# Learned estimates of DFT results for known or invented materials (not first-principles results)

## Ga36.7Si2.8O60.6 glass
ML-r2SCAN results
remark: a learned potential made the glass
static dielectric constant: 11

## Si30.6B4.2O60.6N4.6 glass
ML-r2SCAN results
remark: a learned potential made the glass
static dielectric constant: 3.9

## Hf20.4Ti5.6Si3.9Ta3O67.2 glass
ML-r2SCAN results
remark: a learned potential made the glass
static dielectric constant: 18

## Al20.3Na15.2B10.6O53.9 glass
ML-r2SCAN results
remark: a learned potential made the glass
static dielectric constant: 6.4

## amorphous Ge27In16Se57
ML-r2SCAN results
remark: a learned potential made the glass
static dielectric constant: 18

## Bi23.6La16.4O60 glass
ML-r2SCAN results
remark: a learned potential made the glass
static dielectric constant: 23

## Mg16.9La13.6Ti10.7O58.8 glass
ML-r2SCAN results
remark: a learned potential made the glass
static dielectric constant: 20

## amorphous B56Sr27Si17 oxide
ML-r2SCAN results
remark: a learned potential made the glass
static dielectric constant: 6.8

## Ta17.9Ti8.2Si4.2O69.7 glass
ML-r2SCAN results
remark: a learned potential made the glass
static dielectric constant: 17

## germanium-tellurium-sulfur glass (8 at.% Ge, 53 at.% Te and 39 at.% S)
ML-r2SCAN results
remark: a learned potential made the glass
static dielectric constant: 22

## amorphous Fe73B27 oxynitride with 12% N
ML-r2SCAN results
remark: a learned potential made the glass
static dielectric constant: 12

## Ga13.1Zn12.3Si7.5Sn6.7O60.4 glass
ML-r2SCAN results
remark: a learned potential made the glass
static dielectric constant: 11

## Zn14.6Ga13.3Ti7.7Mg7.3O57.2 glass
ML-r2SCAN results
remark: a learned potential made the glass
static dielectric constant: 14

## Si22.5Zr7.2Al4.4O65.9 glass
ML-r2SCAN results
remark: a learned potential made the glass
static dielectric constant: 6.2

## PSe3 glass
ML-r2SCAN results
remark: a learned potential made the glass
static dielectric constant: 10

## germanium-arsenic-antimony-tellurium glass (37 at.% Ge, 7 at.% As, 16 at.% Sb and 40 at.% Te)
ML-r2SCAN results
remark: a learned potential made the glass
static dielectric constant: 34